Machine-learning estimates, not calculations

Q: What does ML-hybrid DFT (HSE06) give for V_Hf–Nᵢ in o-hafnium oxide in Pca2₁, No. 29?
A: The complex binding energy (positive if bound) for neutral defects is 5.08 eV.